ML estimates for real and hypothetical materials:

ML-r²SCAN gives a VNi<sub>2</sub>Ga/GaN(10-10) Schottky contact an interface energy per unit area of 1.51 J/m2.

ML-r²SCAN predicts that a ZrVSi/4H-SiC(000-1) Schottky contact has an interface energy per unit area of 1.78 J/m2.

ML-r²SCAN gives ZrPt3 on O-terminated diamond(001) an interface energy per unit area of -1.87 J/m2.

ML-r²SCAN predicts that a Hf<sub>2</sub>Ni/Si(110) Schottky contact, with interfacial Sb has an interface energy per unit area of 0.11 J/m2.